Machine-learning estimates, not calculations

- zinc selenide, Ta–Ge complex (Ta_{Zn}–Ge_{Zn}): estimated HSE06 binding energy (positive if they attract) (Ge_Zn(+2) + Ta_Zn(+1) → Ge_Zn–Ta_Zn(+3)) -0.56 eV
- monoclinic hafnia [P2_1/c, #14], I–Ag complex (I_{O}–Ag_{Hf}): ML-HSE06 binding energy (positive if they attract) (Fermi level at the conduction band's bottom) 1.02 eV
- IGZO [P2/m, #10], P–La complex (P_{O}–La_{In}), alloy in an ordered configuration: ML-predicted HSE06 binding energy (positive if they attract) (between neutral defects) -0.01 eV
- alpha-Al2O3 [R-3c], interstitial Co next to interstitial Li: ML-estimated HSE06 binding energy (positive if they attract) (between neutral defects) 2 eV
- ordered Hf0.5Zr0.5O2 [Pc, #7], Be–C complex (Be_{i}–C_{O}), alloy in an ordered configuration: ML-estimated HSE06 binding energy (positive if they attract) (between neutral defects) 4.73 eV
- rutile SnO2 [P42/mnm], Fe on Sn's site next to Mg on Sn's site: ML-predicted HSE06 binding energy (positive if they attract) (Fe_Sn(+1) + Mg_Sn(-1) → Fe_Sn–Mg_Sn(0)) 1.23 eV
- diamond (carbon), defect pair of substitutional vanadium and substitutional B: estimated HSE06 binding energy (positive if they attract) (B_C(-1) + vanadium_C(0) → B_C–vanadium_C(-1)) -0.41 eV
- rhombohedral LAO [R-3c, #167], Mo–Ga complex (Mo_{La}–Ga_{La}): ML-estimated HSE06 binding energy (positive if they attract) (between neutral defects) 0.26 eV
- hafnium silicate [I4_1/amd, #141], vacancy–Al complex (Vac_{Hf}–Al_{Si}): ML-HSE06 binding energy (positive if they attract) (Al_Si(-1) + v_Hf(-3) → Al_Si–v_Hf(-4)) -0.42 eV
- CuAu-I ordered InGaAs2 [P-4m2], Si on In's site next to interstitial F, an ordered alloy: estimated HSE06 binding energy (positive if they attract) (Fermi level at the conduction band's bottom) 0.46 eV
- gallium phosphide, F–Al complex (F_{P}–Al_{Ga}): ML-predicted HSE06 binding energy (positive if they attract) (Al_Ga(0) + F_P(-2) → Al_Ga–F_P(-2)) 0.59 eV
- 4H-silicon carbide, Sc–Be complex (Sc_{C}–Be_{Si}): ML-HSE06 binding energy (positive if they attract) (Be_Si(-1) + Sc_C(+2) → Be_Si–Sc_C(+1)) 3.41 eV
- monoclinic ZrO2 [P21/c], C on O's site next to Re on Zr's site: ML-estimated HSE06 binding energy (positive if they attract) (Fermi level at the conduction band's bottom) -0.04 eV
- gallium nitride, Be–Y complex (Be_{i}–Y_{Ga}): ML-predicted HSE06 binding energy (positive if they attract) (Y_Ga(0) + Be_i(+2) → Y_Ga–Be_i(+2)) 0.37 eV
- argutite (germania), Mg–La complex (Mg_{Ge}–La_{Ge}): estimated HSE06 binding energy (positive if they attract) (between neutral defects) 1.73 eV
- wurtzite beryllium oxide, Si–F complex (Si_{O}–F_{O}): ML-HSE06 binding energy (positive if they attract) (F_O(+1) + Si_O(0) → F_O–Si_O(+1)) 0.63 eV